BaZr4(PO4)6 (P21/c), substitutional cadmium on the zirconium site, at the allowed chemical potentials that minimize its formation energy by ML-r2SCAN with HSE06 band edges (remark: further charges may be stable) -> formation energy ΔE_f with the Fermi level at the center of the bandgap 0.76 eV
Sr3HfO5 (Pnma) by ML-HSE06 hybrid DFT -> estimated E_g 4.98 eV
VNiO3 (P-1), neutral V vacancy, V-rich by ML-r2SCAN+U -> defect formation enthalpy ΔH_f 6.44 eV
amorphous gallium-zirconium-sulfur (54 at.% Ga, 19 at.% Zr and 27 at.% S) by ML-r2SCAN with HSE06's shift (remark: a learned potential made the glass; this method failed a lab check) -> estimated Tauc optical gap 1.82 eV
Br in Cu at 650 K by ML-r2SCAN meta-GGA -> ΔG_seg at grain boundaries -1.13 eV
copper nickel calcium oxide (Cu3NiCa2O6) (I4122) by ML-r2SCAN meta-GGA -> estimated E_g 0.63 eV
Ce2Er12Re5C3N15 (P-62m) by ML-r2SCAN meta-GGA -> bulk modulus K 196 GPa
amorphous Si24.3Al14.9O40.8N20.1 by ML-r2SCAN meta-GGA (remark: a learned potential made the glass) -> estimated band gap (tail states included) 3.64 eV
barium silver sulfide (BaAgS2) (P4/mmm) by ML-r2SCAN+rVV10 -> estimated E_g 0.00 eV
rhodium zirconium telluride (RhZrTe4) (P2/c) by ML-r2SCAN meta-GGA -> shear modulus 13.2 GPa
RbNdS2(10-14)/Y6WO12(01-12) interface, fit 2 by ML-r2SCAN+rVV10 with HSE06 band edges (remark: 4f levels left out) -> VBO (RbNdS2 relative to Y6WO12) 1.53 eV
La2Co17Mo2Pd3 (P4/mmm) by ML-r2SCAN meta-GGA -> orientation-averaged linear expansion coefficient α(300 K) 11.6 ppm/K